Neural-network predictions for real and hypothetical materials (not calculations).

crystal	space group	system	theory	remark	result
FeCo2Tc3B2	R3m, rhombohedral	-	ML-DFT-r2SCAN	-	electrical resistivity at 300 K 86 micro-ohm cm
Na9Li3BiNb3O16	R3m	-	ML-DFT-HSE06	-	predicted band gap 3.80 eV
NaSc2PS2 (21-30) surface	P-3m1, trigonal	-	ML-r2SCAN+rVV10	-	surface energy per unit area 0.82 J m-2
Y6MgSi2S14	P3, trigonal	-	ML-DFT-r2SCAN	-	electronic part of the relative permittivity (εel) 6.40
crystalline Al3Mo on amorphous HfSiO4	-	-	ML-DFT-r2SCAN	a learned potential made the glass	unrelaxed work of separation 1.15 J m-2
LuWO4Cl (0 0 1) surface	P4/nmm, tetragonal	-	ML-DFT-r2SCAN	-	valence band maximum below the vacuum level 8.61 eV
MnZrSe4	C2/m, monoclinic	-	ML-DFT-r2SCAN	-	electrical resistivity at 300 K 107 micro-ohm cm
Ag2CuO4	P-1, triclinic	-	ML-r2SCAN+U	-	E_form -0.27 eV/atom
As2Se4O11	C2/c, monoclinic	-	ML-r2SCANh	-	predicted band gap 3.98 eV
amorphous GaSiTeSe (atomic ratio Ga:Si:Te:Se = 26:23:37:14)	-	-	ML-r2SCAN with HSE06's shift	a learned potential made the glass; this method failed a lab check	predicted band gap energy by the Tauc method 1.22 eV
Cr	Im-3m, cubic	dilute Mo impurity	ML-DFT-r2SCAN	-	dissolution energy from the elemental solute 0.59 eV
amorphous Si23.2Sr10Mg8.3O46.2N12.3	-	-	an ML model of a learned potential	-	mass density ρm 3.20 g/cm³